# Predictions of a model fitted to DFT for possibly hypothetical materials

ML-hybrid DFT (HSE06) run on Ba₂Zn₃Se₅ in #8 finished: optical permittivity ε_opt = 5.82